{"formula": "interface of Cd0.375Mg0.625S0.9375Te0.0625 with Al0.6875Ga0.3125As0.75Sb0.25 on a (001) GaAs substrate", "xc": "ML-HSE06 with spin–orbit coupling", "remark": "this method failed a lab check", "band offset VBM(first layer) − VBM(second layer) [eV]": -1.7}
{"formula": "Al0.0625Ga0.9375P/In0.5Ga0.5As on InP(001)", "xc": "ML-HSE06 with spin–orbit coupling", "remark": "this method failed a lab check", "band offset VBM(first layer) − VBM(second layer) [eV]": -0.1}
{"formula": "interface of GaAs0.375Sb0.625 with InP on a (001) In0.3125Ga0.6875As substrate", "xc": "ML-HSE06 with spin–orbit coupling", "remark": "this method failed a lab check", "band offset VBM(first layer) − VBM(second layer) [eV]": 1.0}
{"formula": "interface of Zn0.75Mg0.25Te with AlAs0.0625Sb0.9375 on a (001) GaSb substrate", "xc": "ML-HSE06 with spin–orbit coupling", "remark": "this method failed a lab check", "band offset VBM(first layer) − VBM(second layer) [eV]": -0.5}
{"formula": "interface of Hg0.6875Cd0.3125Te with InSb on a (001) CdTe substrate", "xc": "ML-HSE06 with spin–orbit coupling", "remark": "this method failed a lab check", "band offset VBM(first layer) − VBM(second layer) [eV]": -0.3}
{"formula": "interface of In0.25Ga0.75As0.4375P0.5625 with AlAs0.75Sb0.25 on a (001) GaAs substrate", "xc": "ML-HSE06 with spin–orbit coupling", "remark": "this method failed a lab check", "band offset VBM(first layer) − VBM(second layer) [eV]": -0.2}
{"formula": "interface of ZnO with Al0.0625Ga0.9375N on a (0001) ZnO substrate", "xc": "ML-HSE06 with spin–orbit coupling", "remark": "this method failed a lab check", "band offset VBM(first layer) − VBM(second layer) [eV]": 0.1}
{"formula": "interface of In0.3125Ga0.6875Sb with CdS0.0625Se0.9375 on a (001) ZnTe substrate", "xc": "ML-HSE06 with spin–orbit coupling", "remark": "this method failed a lab check", "band offset VBM(first layer) − VBM(second layer) [eV]": 1.6}
{"formula": "Sn/Si0.71875Ge0.28125 on Si0.375Ge0.625(001)", "xc": "ML-HSE06 with spin–orbit coupling", "remark": "this method failed a lab check", "band offset VBM(first layer) − VBM(second layer) [eV]": 0.7}
{"formula": "interface of In0.0625Al0.9375Sb with AlSb on a (001) InP substrate", "xc": "ML-HSE06 with spin–orbit coupling", "remark": "this method failed a lab check", "band offset VBM(first layer) − VBM(second layer) [eV]": 0.1}
{"formula": "interface of AlP0.4375Sb0.5625 with MgSe on a (001) In0.5Al0.5As0.5P0.5 substrate", "xc": "ML-HSE06 with spin–orbit coupling", "remark": "this method failed a lab check", "band offset VBM(first layer) − VBM(second layer) [eV]": 2.0}
{"formula": "In0.3125Ga0.6875Sb/In0.5Al0.5As on InAs(001)", "xc": "ML-HSE06 with spin–orbit coupling", "remark": "this method failed a lab check", "band offset VBM(first layer) − VBM(second layer) [eV]": 0.9}